SeSn2Te (Pmmn) by ML-r2SCAN+rVV10 → E-modulus 59 GPa